Estimates, from a fitted model

ML-estimated forbidden gap [eV]:
Li6V3Al2N3O9, 3.1
MgAu2ZrS4, 2.0
CoB(SO3)3, 4.0
rubidium lanthanum zirconium oxide RbLaZr2O6, 5.0
NaAs0.7Sb0.3Se2, 1.5
Rb(SbS2)2, 1.9
Nd2B6H6Se15, 2.4
tantalum zinc oxide TaZnO3, 3.0
hexagonal aluminum tin indium carbide Al4Sn0.3In0.7C4 (No. 186), 2.0
KTi0.05Fe0.95Se2O8, 2.4
GeB2, 1.8
CoBiSO, 0.8
Mg(CdP)2, 1.3
barium mercury sulfide Ba0.16Hg0.84S, 1.6
SmKTe4, 0.9
Tl2Al2SnS6, 2.5
cesium lithium sulfide CsLiS, 3.7
LiBiSeO, 1.0
Sr2B5S9Cl, 3.4
KHg0.9Ca0.1P3O9, 4.3
strontium manganese oxide SrMn2O3, 3.4
YPd0.5Ag0.5Sb, 0.32
Ag3As0.99B0.01Se3, 1.8
Si0.99Ge0.01O2, 8.6